Rough figures, taken from calculations and perturbed at random.

Approximate HSE06 predicts the binding energy of the complex ((Ge_La–Oᵢ)[-] from Ge_La[+] + Oᵢ[2-], positive means attraction) for the Ge_La–Oᵢ center in A-La₂O₃ to be about 1.0 eV.
Property: p-type SBH; system: O-terminated diamond(001) contacted by PtGa₂ (remark: this method failed its lab check); approximate r²SCAN with HSE06 band edges value: about 1.41 eV.
Question: For the Sn_Si–Zr_Si center in α-quartz SiO₂, what is the binding energy of the complex (neutral defects, positive means attraction) in approximate HSE06? Answer: about -0.5 eV.
Going by approximate r2SCAN, the minimum segregation energy for Cu with Te in solid solution (800 K) should be about -1.03 eV.
For the upper bound on the migration barrier in the (0 0 1) plane of interstitial silver diffusion in ordered crystalline ZnGaInO₄ (P2/m, #10, q = +2, unpaired electrons: 1) (remark: In r2SCAN a form with the displaced host atom further from the guest, or the host further rearranged, lies up to 0.2 eV below the lowest compact form), approximate r2SCAN yields 1.2 eV.
Within the approximate r2SCAN approximation, the segregation energy from bulk GaAs for Sb in place of As at the interface of Al0.25Ga0.75As on GaAs(001) (0.78×10¹⁴ per cm²) takes the value 0.0 eV.
The entry for the S_As–Zn_Ga center in CuAu-type GaInAs₂ (long-range-ordered alloy) records the approximate r2SCAN lowest energy found relative to the nearest-neighbour configuration for defects 4.84 Å apart in charge state 0 as about 0.40 eV.
Result for the Ga_Si–Sn_Si center in α-quartz SiO₂ (remark: the host may rearrange around Ga_Si–Sn_Si(+1)), approximate HSE06 level, trap level E_t − E_v (+/0): about -0.17 eV.
Approximate HSE06 predicts the binding energy of the complex ((Ta_Hf–Hᵢ)[2+] from Ta_Hf[+] + Hᵢ[+], positive means attraction) for the Ta_Hf–Hᵢ center in ZrHfO₄ (Pc, #7, long-range-ordered alloy) to be -0.05 eV.
In this work, the interstitial site energy at the interface, referenced to the main interface site for Cl as an interstitial at the interface of GaAs on Ge(001) (1.55×10¹⁴ per cm²) (remark: another sort of site lies lower) at the approximate HSE06 level is about 0.04 eV.
Applied to Cu migration by the vacancy mechanism in Ag (Fm-3m, fcc, on Ag's site, paired with a vacancy of Ag), approximate r2SCAN gives the solute–vacancy binding energy E_b (E_b > 0 for attraction) as about 0.0 eV.
The approximate r²SCAN+rVV10 with HSE06 band edges functional places the n-type SBH for nickel monoaluminide (110)/baddeleyite-structured zirconia(001) at about 1.24 eV.
Entry for P63/mmc GaS(0001) on P-3m1 CaMg2N2(0001): approximate r²SCAN+rVV10 with HSE06 band edges VBO (GaS − CaMg₂N₂) = -1.53 eV.
For diffusion of gold-site platinum via gold vacancies in fcc Au (Fm3̄m, #225), the vacancy formation energy at the approximate r2SCAN level of theory is about 0.45 eV.
Within approximate HSE06, the segregation energy from bulk Si₀.₅Ge₀.₅ for beryllium replacing germanium or silicon at the interface of Si₀.₅Ge₀.₅ grown on (001)-oriented germanium (2D concentration of 1.55×10¹⁴ atoms per cm²) (remark: the alloy is an ordered stand-in) comes to about -0.5 eV.
Our approximate r²SCAN+rVV10 with HSE06 band edges estimate of the p-type SBH for a hexagonal Ti₂InN(0001) contact on hexagonal molybdenum ditelluride (0001) (remark: this method failed a lab check: a barrier's change between two metals on one substrate) is 0.3 eV.
Result for diffusion of hafnium-site tantalum via hafnium vacancies in monoclinic HfO₂ (P2₁/c, #14, q = -3), approximate HSE06 level, migration barrier along [0 0 1]: about 3.40 eV.
